Machine-learning estimates, not calculations

{"formula": "R-3 La₄Ti₃O₁₂ (0001) on top of P6₃/mmc BaNiO₃ (10-10)", "xc": "estimated r2SCAN+rVV10", "interfacial work of separation [J/m^2]": 1}
{"formula": "Mo (110)–TiSi-terminated Ti₅Si₃ (0001) interface", "xc": "estimated r2SCAN+rVV10", "remark": "this method has passed no lab check, and failed one on pairs that react", "interfacial work of separation [J/m^2]": 4.5}